Ca2Y2O5 (P2_12_12_1) by ML-r2SCAN → G 60 GPa